Approximate values from a learned model for possibly hypothetical materials.

We ran ML-r²SCAN+rVV10 with HSE06 band edges on a Va(Bi) center in Bi2Te3 in Pnma (at the defect's most favorable μ limit) (remark: further charges may be stable) and found that its formation energy with the Fermi level at midgap is 0.85 eV.
We ran ML-r²SCAN+rVV10 with HSE06 band edges on interstitial H in SrSc2O4 in Pnma (in the growth that favours it most) (remark: further charges may be stable) and found that its formation energy with the Fermi level at midgap is 0.98 eV.
We ran ML-r²SCAN with HSE06 band edges on a Va(Ta) center in TaScO4 in Cmmm (at the defect's most favorable μ limit) (remark: further charges may be stable) and found that its formation energy with the Fermi level at midgap is 5.48 eV.
When a B(Si) center in SiS2 in P2_1/c (at the defect's most favorable μ limit) is calculated with ML-r²SCAN with HSE06 band edges (remark: further charges may be stable), the formation energy with the Fermi level at midgap is 0.62 eV.
When a B(Si) center in SiC in P6_3mc (at the defect's most favorable μ limit) is calculated with ML-r²SCAN with HSE06 band edges (remark: further charges may be stable), the formation energy with the Fermi level at midgap is 1.49 eV.
When a H(i) center in Pb2SbI in R-3m is calculated with an ML model of the study of a defect (r²SCAN+rVV10, against HSE06's band edges) (remark: further charges may be stable), the formation energy of the defect with the Fermi level at mid-gap, under growth conditions that favour it is 1.46 eV.
When a Si(i) center in SrSi7N10 in Pc (at the defect's most favorable μ limit) is calculated with ML-r²SCAN with HSE06 band edges (remark: further charges may be stable), the formation energy with the Fermi level at midgap is 3.54 eV.
We ran ML-r²SCAN with HSE06 band edges on a Mn(Ga) center in Ga4SiO8 in C2/m (at the defect's most favorable μ limit) (remark: further charges may be stable) and found that its formation energy with the Fermi level at midgap is 0.68 eV.
When a Hf(Zn) center in Zn2Ge2As3P in C2 (at the defect's most favorable μ limit) is calculated with ML-r²SCAN with HSE06 band edges (remark: further charges may be stable), the formation energy with the Fermi level at midgap is 3.10 eV.
When an Ag(Cd) center in wurtz-stannite Ag2CdSiS4 (at the defect's most favorable μ limit) is calculated with ML-r²SCAN with HSE06 band edges (remark: further charges may be stable), the formation energy with the Fermi level at midgap is -0.19 eV.
When a Pt(Ga) center in ordered Ga0.5Al0.5P in R3m (at the defect's most favorable μ limit) is calculated with ML-r²SCAN with HSE06 band edges (remark: further charges may be stable), the formation energy with the Fermi level at midgap is 2.70 eV.
When an Al(Hf) center in Hf2(CN2)N2 in P-3m1 is calculated with an ML model of the study of a defect (r²SCAN, against HSE06's band edges, with one trapped carrier's self-interaction removed) (remark: further charges may be stable), the formation energy of the defect with the Fermi level at mid-gap, under growth conditions that favour it is 1.25 eV.
When a H(P) center in Ba5In2P6 in Pbam (at the defect's most favorable μ limit) is calculated with ML-r²SCAN with HSE06 band edges (remark: further charges may be stable), the formation energy with the Fermi level at midgap is 1.02 eV.
When Ag on Al's site in Ca3Al2As4 in C2/c (in the growth that favours it most) is calculated with ML-r²SCAN with HSE06 band edges (remark: further charges may be stable), the formation energy with the Fermi level at midgap is 0.49 eV.
We ran ML-r²SCAN with HSE06 band edges on a Mn(Ga) center in CuCdGaS3 in Cm (at the defect's most favorable μ limit) (remark: further charges may be stable) and found that its formation energy with the Fermi level at midgap is -0.08 eV.
When a C(Sc) center in Sc4C6O15 in R3 (at the defect's most favorable μ limit) is calculated with ML-r²SCAN with HSE06 band edges (remark: further charges may be stable), the formation energy with the Fermi level at midgap is 2.65 eV.
We ran ML-r²SCAN with HSE06 band edges on a S(F) center in Tl5Ce4Si4O16F in I-4 (at the defect's most favorable μ limit) (remark: further charges may be stable) and found that its formation energy with the Fermi level at midgap is 0.98 eV.
When Ga on Si's site in Cu2CdSiSe2S2 in C2 (in the growth that favours it most) is calculated with ML-r²SCAN with HSE06 band edges (remark: further charges may be stable), the formation energy with the Fermi level at midgap is 0.28 eV.
When a Mg(i) center in MgBeTe2 in I-42d (at the defect's most favorable μ limit) is calculated with ML-r²SCAN with HSE06 band edges (remark: further charges may be stable), the formation energy with the Fermi level at midgap is 2.49 eV.
When a F(Te) center in ZnBeTe2 in Pmn2_1 (at the defect's most favorable μ limit) is calculated with ML-r²SCAN+rVV10 with HSE06 band edges (remark: further charges may be stable), the formation energy with the Fermi level at midgap is 2.25 eV.
We ran an ML model of the study of a defect (r²SCAN, against HSE06's band edges) on a Bi(S) center in Sr3Se2S in P-3m1 (remark: further charges may be stable) and found that its formation energy of the defect with the Fermi level at mid-gap, under growth conditions that favour it is 1.08 eV.
When a Va(Ca) center in CaGeO3 in C2/c (at the defect's most favorable μ limit) is calculated with ML-r²SCAN with HSE06 band edges (remark: further charges may be stable), the formation energy with the Fermi level at midgap is 2.98 eV.
We ran ML-r²SCAN with HSE06 band edges on a F(O) center in TiAs2O7 in C2/c (at the defect's most favorable μ limit) (remark: further charges may be stable) and found that its formation energy with the Fermi level at midgap is 0.14 eV.
When a N(O) center in eulytine-type Bi4Ge3O12 (at the defect's most favorable μ limit) is calculated with ML-r²SCAN with HSE06 band edges (remark: further charges may be stable), the formation energy with the Fermi level at midgap is 2.42 eV.
When a substitutional erbium impurity at the silver site in Ag2CdSnSeS3 in Cm, monoclinic is calculated with an ML model of the study of a defect (r²SCAN+rVV10, against HSE06's band edges) (remark: further charges may be stable), the formation energy of the defect with the Fermi level at mid-gap, under growth conditions that favour it is 1.94 eV.
We ran ML-r²SCAN with HSE06 band edges on a F(O) center in Be4SeO3 in P-43m (at the defect's most favorable μ limit) (remark: further charges may be stable) and found that its formation energy with the Fermi level at midgap is 0.91 eV.
We ran an ML model of the study of a defect (r²SCAN, against HSE06's band edges) on a N(O) center in Zn3BeO4 in I-42m (remark: further charges may be stable) and found that its formation energy of the defect with the Fermi level at mid-gap, under growth conditions that favour it is 2.58 eV.
When Y at the Ra position in RaF2 in Pnma (growth conditions giving the lowest defect formation energy) is calculated with ML-r²SCAN with HSE06 band edges (remark: further charges may be stable), the formation energy with the Fermi level at midgap is -2.06 eV.
When a Va(Cd) center in CdSm2CoO5 in P4/mbm (at the defect's most favorable μ limit) is calculated with ML-r²SCAN with HSE06 band edges (remark: further charges may be stable), the formation energy with the Fermi level at midgap is 0.92 eV.
When a P(S) center in MgHg2S3 in Imm2 is calculated with an ML model of the study of a defect (r²SCAN+rVV10, against HSE06's band edges) (remark: further charges may be stable), the formation energy of the defect with the Fermi level at mid-gap, under growth conditions that favour it is 1.52 eV.
When a Va(H) center in C7H10S2 in Fdd2 (at the defect's most favorable μ limit) is calculated with ML-r²SCAN+rVV10 with HSE06 band edges (remark: further charges may be stable), the formation energy with the Fermi level at midgap is 1.05 eV.
When Ca on Fe's site in Fe2SiO5 in Cmc21 is calculated with an ML model of the study of a defect (r²SCAN, against HSE06's band edges) (remark: further charges may be stable), the formation energy of the defect with the Fermi level at mid-gap, under growth conditions that favour it is 2.54 eV.